Machine-learning estimates, not calculations

estimated r2SCAN+rVV10 run on cubic Au (100) on orthorhombic Ag3Sn (001) finished: work of separation (WoS) = 2.2 J/m^2
estimated r2SCAN+rVV10 run on tetragonal BaTiO3 (110) on tetragonal AgIn5Se8 (001) finished: work of separation (WoS) = 0.4 J/m^2
estimated r2SCAN+rVV10 run on Pm-3m Ni3Si(111) on Im-3m Fe(100) finished: work of separation (WoS) = 4.2 J/m^2
estimated r2SCAN+rVV10 run on cubic VTc (100) on cubic TbMg (100) finished: work of separation (WoS) = 3.5 J/m^2
estimated r2SCAN+rVV10 run on cubic NbN (100) on tetragonal Ba2ZnN2 (110) (remark: this method failed a lab check: work of separation) finished: work of separation (WoS) = 1.4 J/m^2
estimated r2SCAN+rVV10 run on F-43m InAs(110) on Fm-3m KI(110) finished: work of separation (WoS) = 0.2 J/m^2
estimated r2SCAN+rVV10 run on tetragonal Cu2HgSiTe4 (001) on cubic LiI (100) finished: work of separation (WoS) = 0.4 J/m^2
estimated r2SCAN+rVV10 run on tetragonal Ba3SiO5 (001) on cubic YN (100) finished: work of separation (WoS) = 0.9 J/m^2
estimated r2SCAN+rVV10 run on orthorhombic Ru5Si3 (010) on cubic LuS (100) finished: work of separation (WoS) = 2.4 J/m^2
estimated r2SCAN+rVV10 run on cubic Pd (110) on tetragonal RuO2 (100) finished: work of separation (WoS) = 2 J/m^2
estimated r2SCAN+rVV10 run on Cmcm TiSi2(021) on Fm-3m Co(111) finished: work of separation (WoS) = 3.7 J/m^2
estimated r2SCAN+rVV10 run on hexagonal MoC (10-10) on cubic Si (111) (remark: this method failed a lab check: work of separation) finished: work of separation (WoS) = 3.2 J/m^2
estimated r2SCAN+rVV10 run on Ag (001)/Ti-terminated orthorhombic perovskite-structured CaTiO3 (010) interface (remark: this method failed a lab check: a work of adhesion's change between two substrates) finished: interfacial cleavage energy = 0.9 J/m^2
estimated r2SCAN+rVV10 run on hexagonal Co (10-10) on cubic ScPt3 (110) finished: work of separation (WoS) = 4.3 J/m^2
estimated r2SCAN+rVV10 run on hexagonal Hf2S (10-12) on tetragonal NbP (001) finished: work of separation (WoS) = 4.5 J/m^2
estimated r2SCAN+rVV10 run on monoclinic NdSe2 (100) on rhombohedral KTbS2 (10-14) finished: work of separation (WoS) = 1 J/m^2